{"formula": "amorphous Si57Hf29Ca14 oxide", "xc": "ML-r²SCAN+rVV10", "remark": "a learned potential made the glass", "mass density (ρ) [g cm⁻³]": 4.3}
{"formula": "amorphous Si62Ni23Ti15 oxynitride with 24% N", "xc": "ML-r²SCAN+rVV10", "remark": "a learned potential made the glass", "mass density (ρ) [g cm⁻³]": 3.1}
{"formula": "48.4Ta2O5·36.1SiO2·15.6B2O3 glass", "xc": "ML-r²SCAN+rVV10", "remark": "a learned potential made the glass", "mass density (ρ) [g cm⁻³]": 5.5}
{"formula": "44.1SiO2·21.4B2O3·16.6K2O·17.9CaO glass", "xc": "ML-r²SCAN+rVV10", "remark": "a learned potential made the glass", "mass density (ρ) [g cm⁻³]": 2.3}
{"formula": "Al21Sn18Se61 glass", "xc": "ML-r²SCAN+rVV10", "remark": "a learned potential made the glass", "mass density (ρ) [g cm⁻³]": 4.6}
{"formula": "Fe78Mo12O10 glass", "xc": "ML-DFT (r2SCAN)", "remark": "a learned potential made the glass", "mass density (ρ) [g cm⁻³]": 7.8}
{"formula": "Si0.9B0.1O0.995N0.636 glass", "xc": "ML-r²SCAN+rVV10", "remark": "a learned potential made the glass", "mass density (ρ) [g cm⁻³]": 2.5}
{"formula": "Zr49Y30W21 glass", "xc": "ML-DFT (r2SCAN)", "remark": "a learned potential made the glass", "mass density (ρ) [g cm⁻³]": 7.5}